Task: estimate the ML-r²SCAN+rVV10 result for GeSe (100) [Pnma]/ScTe3 (001) [P21/m] (remark: this method failed a lab check).
Answer: work of separation 0.3 J/m²

Q: What does ML-r²SCAN+rVV10 give for W (110) [Im-3m]/NaCl (100) [Fm-3m] (remark: this method failed a lab check)?
A: The work of separation is 0.5 J/m².

Task: estimate the ML-r²SCAN+rVV10 result for BaMgF4 (010) [Cmc21]/BiPO4 (11-1) [C2/c] (remark: this method failed a lab check).
Answer: work of separation 0.6 J/m²

Q: What does ML-r²SCAN+rVV10 give for CsO (011) [Immm]/TaTe4 (110) [P4/mcc] (remark: this method failed a lab check)?
A: The work of separation is 0.3 J/m².

Q: What does ML-r²SCAN+rVV10 give for Ti5Si3 (10-10) [P63/mcm]/Si2CN4 (100) [Aea2] (remark: this method failed a lab check)?
A: The work of separation is 2.7 J/m².

Q: What does ML-r²SCAN+rVV10 give for Au (110) [Fm-3m]/DyNiSb (100) [F-43m] (remark: this method failed a lab check)?
A: The work of separation is 2.5 J/m².

Task: estimate the ML-r²SCAN+rVV10 result for Zn2SnO4 (100) [Imma] [spinel (110)]/BaMg2P2 (0001) [P-3m1] (remark: this method failed a lab check).
Answer: work of separation 1.8 J/m²

Task: estimate the ML-r²SCAN+rVV10 result for Sn (100) [I41/amd]/RbTmO2 (10-14) [R-3m] (remark: this method failed a lab check).
Answer: work of separation 0.6 J/m²

Task: estimate the ML-r²SCAN+rVV10 result for SrPd2 (110) [Fd-3m]/Nd (0001) [P63/mmc] (remark: this method failed a lab check).
Answer: work of separation 2.8 J/m²

Task: estimate the ML-r²SCAN+rVV10 result for Fm-3m Li2S(111) on Fd-3m Si(110), fit 3 (remark: this method failed a lab check).
Answer: work of separation 0.3 J/m²

Q: What does ML-r²SCAN+rVV10 give for TaC (100) [Fm-3m]/ZrSi (111) [Cmcm] (remark: this method failed a lab check)?
A: The work of separation is 2.2 J/m².

Q: What does ML-r²SCAN+rVV10 give for Ag (100) [Fm-3m]/CuAlTe2 (001) [I-42d], coincidence cell 2 (remark: this method failed a lab check)?
A: The work of separation is 1.0 J/m².

Task: estimate the ML-r²SCAN+rVV10 result for Fm-3m TaN(100) on C2/m Ni3Sn4(100) (remark: this method failed a lab check).
Answer: work of separation 2.4 J/m²

Q: What does ML-r²SCAN+rVV10 give for AlAs (110) [F-43m]/WO3 (001) [P4/nmm], coincidence cell 2 (remark: this method failed a lab check)?
A: The work of separation is 1.0 J/m².

Q: What does ML-r²SCAN+rVV10 give for TiN (100) [Fm-3m]/Ru (10-11) [P63/mmc], coincidence cell 4 (remark: this method failed a lab check)?
A: The work of separation is 3.1 J/m².

Task: estimate the ML-r²SCAN+rVV10 result for Co2Si (001) [Pnma]/CuAu (110) [P4/mmm] (remark: this method failed a lab check).
Answer: work of separation 3.2 J/m²